Estimates from a network trained on simulations

compound	symmetry	system	theory	remark	result
ordered CdSe0.75S0.25	Pmm2	antisite sulfur on the selenium sublattice (SSe), in the growth limit that most favours this defect	ML-r2SCAN+rVV10 with HSE06 band edges	further charges may be stable	midgap formation energy 0.01 eV
Ca2HfSeN2	Pm	-	ML-DFT (r2SCAN)	-	shear modulus μ 58 GPa
Zn2HfO4	P4322	scandium incorporated on the hafnium sublattice (ScHf)	ML-hybrid DFT (HSE06)	further charges may be stable	(+/0) charge transition level above the VBM 0.42 eV
RbScPuCl6	P-31c	-	ML-r2SCAN+rVV10	-	formation energy from the elements -2.43 eV atom⁻¹
NiSn3O6	R3	-	ML-r2SCAN+U	-	hole eff. mass 2.19 m_0
crystalline CuIr/a-Al2O3 interface, interfacial oxygen 7 nm⁻²	-	-	ML-DFT (r2SCAN)	a learned potential made the glass	unrelaxed work of separation 1.59 J m-2
La2O2Te	I4/mmm	at T = 300 K	ML-DFT (r2SCAN)	-	κL (isotopically pure) 7.3 W/m·K
non-crystalline Te66Ge24In10	-	-	ML-r2SCAN+rVV10	a learned potential made the glass	mass per unit volume 5.55 g/cm3